Learned estimates of DFT results for real and hypothetical materials (not calculations)

## potassium fluoride (100)/zinc orthostannate (010) [spinel (110)]
ML-r²SCAN+rVV10 results
remark: this method failed a lab check
work of separation: 0.94 J/m²

## Co3GaAs (space group P-6m2)
ML-r2SCAN results
energy of formation: -0.03 eV/atom

## Al₂LiNaTe₄ (space group Pc)
ML-r²SCAN+rVV10 results
bulk modulus: 28.5 GPa

## LiBrO₄·3H₂O (space group P6₃mc)
ML-r²SCAN+rVV10 results
remark: without LO-TO splitting
top optical phonon: 3766 cm-1